Estimates for ideal, clean interfaces

formula & method & remark & work of separation [J m⁻²] \\
\hline
Bi$_{2}$Sn$_{2}$O$_{7}$ (110) [Fd$\bar{3}$m] with a Mo$_{2}$B (101) [I4/mcm] overlayer & ML-r2SCAN+rVV10 & this method failed a lab check: work of separation & 2.13 \\
Ta$_{5}$Si$_{3}$ (110) [I4/mcm] with a Ni (111) [Fm$\bar{3}$m] overlayer & ML-r2SCAN+rVV10 & - & 4.47 \\
Rb$_{2}$O (110) [Fm$\bar{3}$m] with a LiZnP (110) [F$\bar{4}$3m] overlayer & ML-r2SCAN+rVV10 & - & 1.03 \\
GaP (100) [F$\bar{4}$3m] with a HgIn (01$\bar{1}$2) [R$\bar{3}$m] overlayer & ML-r2SCAN+rVV10 & this method failed a lab check: work of separation & 1.34 \\
KLaTe$_{2}$ (11$\bar{2}$0) [R$\bar{3}$m] with a BaCO$_{3}$ (001) [Pnma] overlayer & ML-r2SCAN+rVV10 & - & 0.46 \\
Al (110) [Fm$\bar{3}$m] with an In (110) [I4/mmm] overlayer & ML-r2SCAN+rVV10 & - & 1.21 \\
TiRu (100) [Pm$\bar{3}$m] with a RhSi (110) [P2$_{1}$3] overlayer & ML-r2SCAN+rVV10 & - & 4.15 \\
Cu(001) on La2O3(0001) (A-type sesquioxide structure) & ML-r2SCAN+rVV10 & this method failed a lab check: a work of adhesion's change between two substrates & 0.98 \\
PbTiO$_{3}$ (100) [P4mm] with a Se (10$\bar{1}$0) [P3$_{1}$21] overlayer & ML-r2SCAN+rVV10 & - & 0.42 \\
Li (110) [Im$\bar{3}$m] with a VB$_{2}$ (10$\bar{1}$2) [P6/mmm] overlayer & ML-r2SCAN+rVV10 & - & 2.69 \\
InGaSb$_{2}$ (100) [P$\bar{4}$m2] [zincblende (110)] with a MoO$_{3}$ (100) [Pnma] overlayer & ML-r2SCAN+rVV10 & - & 0.38 \\
ScAlN$_{2}$ (010) [Pmc2$_{1}$] [wurtzite (10-10)] with a CaNb$_{2}$O$_{4}$ (011) [Pbcm] overlayer & ML-r2SCAN+rVV10 & - & 2.54 \\
Ca$_{3}$PN (100) [Pm$\bar{3}$m] with a NdSe (100) [Fm$\bar{3}$m] overlayer & ML-r2SCAN+rVV10 & this method failed a lab check: work of separation & 1.1 \\
TaN (10$\bar{1}$0) [P$\bar{6}$m2] with a Pa (110) [I4/mmm] overlayer & ML-r2SCAN+rVV10 & - & 4.07 \\
RbTmS$_{2}$ (10$\bar{1}$1) [R$\bar{3}$m] with a La$_{2}$O$_{2}$S (01$\bar{1}$1) [P$\bar{3}$m1] overlayer & ML-r2SCAN+rVV10 & - & 0.87 \\
CaWO$_{4}$ (101) [I4$_{1}$/a] with a Cu (111) [Fm$\bar{3}$m] overlayer & ML-r2SCAN+rVV10 & this method failed a lab check: work of separation & 0.67 \\
MoO$_{2}$ (101) [P4$_{2}$/mnm] with a SrSn (010) [Cmcm] overlayer & ML-r2SCAN+rVV10 & - & 1.77 \\
TeO$_{2}$ (110) [P4$_{1}$2$_{1}$2] with a Pt$_{2}$B (0001) [P6$_{3}$/mmc] overlayer & ML-r2SCAN+rVV10 & this method failed a lab check: work of separation & 1.04 \\
MoO$_{3}$ (100) [Pnma] with a MgSiAs$_{2}$ (001) [I$\bar{4}$2d] overlayer & ML-r2SCAN+rVV10 & - & 0.81 \\
Hf$_{2}$Ge (211) [I4/mcm] with a Nb$_{6}$C$_{5}$ (11$\bar{1}$) [C2/m] overlayer & ML-r2SCAN+rVV10 & - & 3.76 \\
Im-3m V(111) on Pm-3m Sr3SnO(100) & ML-r2SCAN+rVV10 & - & 2.15 \\
AlGaAs$_{2}$ (100) [P$\bar{4}$m2] [zincblende (110)] with a CaO (100) [Fm$\bar{3}$m] overlayer & ML-r2SCAN+rVV10 & - & 0.8 \\
MoTe$_{2}$ (001) [P2$_{1}$/m] with a Cr$_{2}$AlC (0001) [P6$_{3}$/mmc] overlayer & ML-r2SCAN+rVV10 & - & 2.02 \\
SiTe$_{2}$ (01$\bar{1}$1) [P$\bar{3}$m1] with a CuAu (001) [P4/mmm] overlayer & ML-r2SCAN+rVV10 & - & 1.93 \\